Machine-learning estimates, not calculations

ML-predicted HSE06 predicts that a F atom occupying a N site next to interstitial Co in cubic BN has an equilibrium binding energy at the conduction band's bottom of 2.65 eV. surrogate HSE06 predicts that the first-neighbour pair formed by Pd substituting for Si and substitutional Ge on the Si site in silicon has a binding energy of the pair in charge state +2 of 0.04 eV.